Estimated by a model fitted to DFT

Calculations on CdP2(110)/RuP2(001) with ML-r2SCAN+rVV10 yield a work of separation of 1.9 J/m2.